Surrogate-model predictions

formula, theory, remark, result
fcc Al(110) grown on cation-ordered rock-salt Li3NbO4(110), ML-estimated r2SCAN+rVV10, this method failed a lab check: work of separation, separation work 0.97 J m-2
cubic AcH2(111) grown on monoclinic Pt3Si(110), ML-estimated r2SCAN+rVV10, -, separation work 2.91 J m-2
CsCl-type PrCd(111) grown on rhombohedral B13C2(0001), ML-estimated r2SCAN+rVV10, -, separation work 3.84 J m-2
orthorhombic BaMgF4(010) grown on tetragonal CuAlS2(101), ML-estimated r2SCAN+rVV10, -, separation work 0.56 J m-2
orthorhombic HfSi(210) grown on tetragonal Hf2Si(101), ML-estimated r2SCAN+rVV10, -, separation work 2.97 J m-2
zinc-blende ZnTe(110) grown on tetragonal ZnP2(001), ML-estimated r2SCAN+rVV10, -, separation work 0.29 J m-2
fcc Pd(100) grown on A-type Nd2O3(0001), ML-estimated r2SCAN+rVV10, this method failed a lab check: work of separation, separation work 1.46 J m-2
trigonal SrMg2Sb2(0001) grown on InSe(0001) (P-6m2), ML-estimated r2SCAN+rVV10, -, separation work 0.33 J m-2
tetragonal RbAlF4(100) grown on orthorhombic Ag3PS4(010), ML-estimated r2SCAN+rVV10, -, separation work 0.32 J m-2
hexagonal Tc(10-10) grown on cubic AuZn(110), ML-estimated r2SCAN+rVV10, -, separation work 3.32 J m-2
P4/nmm Bi2OS2(001) on P63mc GaN(11-20), ML-estimated r2SCAN+rVV10, -, separation work 0.61 J m-2
cubic ScPt(110) grown on bcc W(100), ML-estimated r2SCAN+rVV10, -, separation work 3.93 J m-2
I-42d CuBSe2(110) on Fm-3m Li2Se(111), ML-estimated r2SCAN+rVV10, -, separation work 0.3 J m-2
rhombohedral HgIn(10-14) grown on hexagonal AuSn(10-11), ML-estimated r2SCAN+rVV10, -, separation work 1.43 J m-2
cubic LuRh2(111) grown on L12 VIr3(100), ML-estimated r2SCAN+rVV10, -, separation work 5.37 J m-2
Be(0001)/Zr-terminated orthorhombic perovskite-structured SrZrO3(010) stack, ML-estimated r2SCAN+rVV10, this method failed a lab check: a work of adhesion's change between two substrates, ideal work of separation (W_sep) 1.22 J m-2
cubic CoAl(111) grown on hexagonal Ti2InN(0001), ML-estimated r2SCAN+rVV10, -, separation work 5.07 J m-2
orthorhombic BiTi8O7(010) grown on cubic La(100), ML-estimated r2SCAN+rVV10, -, separation work 2.3 J m-2
Pnnm Zr2Se(100) on P-3m1 Ni2In3(0001), ML-estimated r2SCAN+rVV10, -, separation work 1.38 J m-2
fcc Cu(110) grown on rhombohedral ZnTiO3(10-14), ML-estimated r2SCAN+rVV10, this method failed a lab check: work of separation, separation work 1.25 J m-2
tetragonal TiAl3(101) grown on tetragonal MgF2(101), ML-estimated r2SCAN+rVV10, this method failed a lab check: work of separation, separation work 0.73 J m-2
tetragonal CoPt(101) grown on body-centered tetragonal In(001), ML-estimated r2SCAN+rVV10, -, separation work 2.45 J m-2
palmierite-type Sr3V2O8(01-12) grown on cubic GaN(110), ML-estimated r2SCAN+rVV10, -, separation work 1.28 J m-2
cubic V3Sn(110) grown on orthorhombic SrSn(010), ML-estimated r2SCAN+rVV10, -, separation work 1.89 J m-2
Ca(111)/C40-structured TaSi2(0001) stack, ML-estimated r2SCAN+rVV10, "this method has passed no lab check, and failed one on pairs that react", ideal work of separation (W_sep) 2.41 J m-2
Pnma Ir2Si(001) on Fm-3m MgSe(100), ML-estimated r2SCAN+rVV10, this method failed a lab check: work of separation, separation work 1.17 J m-2
orthorhombic Ag2O3(010) grown on cubic Cs2TeCl6(110), ML-estimated r2SCAN+rVV10, -, separation work 0.56 J m-2
orthorhombic SrN6(011) grown on hexagonal SrAs(10-10), ML-estimated r2SCAN+rVV10, -, separation work 0.72 J m-2
TaN(10-11) (P-62m) grown on cubic ScAl3(100), ML-estimated r2SCAN+rVV10, -, separation work 2.91 J m-2
C15 MgCu2(100) grown on hexagonal C(0001), ML-estimated r2SCAN+rVV10, -, separation work 0.56 J m-2
orthorhombic HfSi2(021) grown on hexagonal ScTe(10-11), ML-estimated r2SCAN+rVV10, -, separation work 1.76 J m-2
body-centered tetragonal In(001) grown on rock-salt HoS(100), ML-estimated r2SCAN+rVV10, -, separation work 1.08 J m-2